Estimates, from a fitted model

Columns: ML-estimated formation enthalpy [eV/at.]; ML-estimated polycrystalline shear modulus [GPa]; ML-estimated modulus of compression [gigapascals]; ML-estimated Debye temperature [K]
Al2Fe, -0.30 89 130 596
GdSi2, -0.61 43.5 90 336
Ni6Cr0.06Mo5.94N, -0.14 118 300 475
Y2Te1.757Se0.1S1.142, -1.94 26.8 52 234
Co2O, -0.69 45.2 160 363
Na3Ag3Bi4Te2Se7, -0.47 15.3 36 167
C12Cl10O, -0.15 4.36 10 192
HoBrO, -3.29 28.4 47 234
Nd0.71Ho0.29, -0.06 17.9 35 164
Sc2WO6, -3.18 90 190 559
Sb4Se3, -0.18 20.3 43 192
La1.92Pr0.08C2.931, -0.34 43.0 90 343
KSrBiO3, -2.01 21.4 38 236
Li2SiS3 (space group Cmc2_1), -1.24 18.3 40 381
Ba3Se4, -1.98 17.5 36 181
HgCl3NF4 (space group P4/mmm), -0.66 5.2 12 139
CdHBrO, -1.17 16.9 40 217
Al7O10, -3.49 167 250 1040
Mg4B6O13, -2.93 92 170 879
LiGaBr4, -1.32 7.4 14 154
IrIn4, -0.23 37.9 79 211
AsNO, -0.47 27.7 39 344
LaPbHO4, -2.07 38.1 100 308
Na2As, -0.54 14.9 28 276
LaBi2 (space group Fd-3m), -0.81 21.6 54 156
iridium sesquiselenide (Ir2Se3), -0.37 64 130 281
LiNdO2, -3.11 54 110 416
ZnP6, -0.19 39.5 60 420
K3Na2S8, -0.91 9.9 18 237
Sm3Hg, -0.32 22.7 47 160
CeGd6SeO12, -3.46 59 140 379
Rb2NaYCl6, -2.45 10.6 20 208